Estimates for ideal, clean interfaces

Q: What does surrogate r2SCAN+rVV10 give for B2 HoRh (110)/orthorhombic BiInO3 (100) (remark: this method failed a lab check: work of separation)?
A: The work of separation (WoS) is 2.8 J m⁻².

Task: estimate the surrogate r2SCAN+rVV10 result for L12 VIr3 (111)/hexagonal MoTe2 (0001) (remark: this method failed a lab check: work of separation).
Answer: work of separation (WoS) 1.5 J m⁻²

Task: estimate the surrogate r2SCAN+rVV10 result for β-Mn-type Mo3Al2C (110)/rhombohedral BaTiO3 (11-20) (remark: this method failed a lab check: work of separation).
Answer: work of separation (WoS) 1.8 J m⁻²

Q: What does surrogate r2SCAN+rVV10 give for hexagonal Hf5Si3 (0001)/trigonal AgScSe2 (0001) (remark: this method failed a lab check: work of separation)?
A: The work of separation (WoS) is 2.6 J m⁻².

Task: estimate the surrogate r2SCAN+rVV10 result for hexagonal Ti2InN (0001)/rhombohedral LaCuO2 (11-20) (remark: this method failed a lab check: work of separation).
Answer: work of separation (WoS) 2.1 J m⁻²

Q: What does surrogate r2SCAN+rVV10 give for fcc Pd (100)/cubic Mo3Ga (110)?
A: The work of separation (WoS) is 4.8 J m⁻².

Q: What does surrogate r2SCAN+rVV10 give for rhombohedral B13C2 (0001)/tetragonal Sn (101)?
A: The work of separation (WoS) is 1.9 J m⁻².

Task: estimate the surrogate r2SCAN+rVV10 result for L12 NbRh3 (110)/monoclinic Bi2In4S9 (100) (remark: this method failed a lab check: work of separation).
Answer: work of separation (WoS) 1.9 J m⁻²

Q: What does surrogate r2SCAN+rVV10 give for Li (110) on a rutile-structured TiO2 (110) substrate (remark: this method failed a lab check: a work of adhesion's change between two substrates)?
A: The interfacial cleavage energy is 2.4 J m⁻².

Q: What does surrogate r2SCAN+rVV10 give for fcc Ag (111)/cubic InAs (111)A (remark: this method failed a lab check: work of separation)?
A: The work of separation (WoS) is 1.1 J m⁻².

Task: estimate the surrogate r2SCAN+rVV10 result for Pm-3n Mo3Si(100) on Im-3m V(100).
Answer: work of separation (WoS) 5.1 J m⁻²

Task: estimate the surrogate r2SCAN+rVV10 result for trigonal Ti2O (10-10)/cubic TmAu (111).
Answer: work of separation (WoS) 3.2 J m⁻²